Predictions of a model fitted to DFT for known or invented materials:

| formula | functional | interface energy [J/m²] |
|---|---|---|
| La3Sn7/O-terminated diamond(111) stack | ML-r2SCAN | -3.9 |
| MgIn/GaSb(100) stack | ML-r2SCAN | 0.3 |
| Rh2Si/ZnTe(110) stack | ML-r2SCAN | 1.2 |
| Na/AlN(0001) stack | ML-r2SCAN | 1.8 |
| Gd3Si5/BeTe(110) stack | ML-r2SCAN | -0.2 |
| LaPt5/N-terminated diamond(100) stack | ML-r2SCAN | 3.6 |
| GdSi2/AlGaSb2(001) stack | ML-r2SCAN | -0.2 |
| AuGa/AlSb(001) stack | ML-r2SCAN | 0.4 |
| WIr/Ga2AsP(110) stack | ML-r2SCAN | 1.2 |
| Zr5Ge3/GaSb(110) stack | ML-r2SCAN | 0.6 |
| Ti5Te4/BeTe(001) stack | ML-r2SCAN | 0.3 |
| HfNi2Ga/CdTe(110) stack | ML-r2SCAN | 0.6 |